Neural-network predictions for known or invented materials

When Sc3W3SiP2 in P-62m is calculated with ML-r²SCAN, the intraband plasma frequency is 2.60 eV.

When interstitial Si in Na2MgSi in P-43m is calculated with ML-r2SCAN with HSE06 band edges (remark: further charges may be stable), the transition level ε(+/0) measured from the VBM is 0.34 eV.

We ran ML-r2SCAN+D3 on amorphous S0.78Ge0.18Sb0.04 (remark: a learned potential made the glass) and found that its predicted bandgap energy with band tails omitted is 2.30 eV.

When bilayer YSe3 is calculated with ML-r2SCAN+rVV10 (remark: this method failed a lab check), the ideal work of separation is 0.372 J/m².